Machine-learning estimates, not calculations

ML-predicted r²SCAN+rVV10 run on Fm-3m Ir (100)/Fm-3m NiO (100) (remark: this method failed a lab check: work of separation) finished: work of separation = 1.61 J/m²
ML-predicted r²SCAN+rVV10 run on P-62m Pd2Ge (10-10)/P2_13 RuSi (110) (remark: this method failed a lab check: work of separation) finished: work of separation = 3.48 J/m²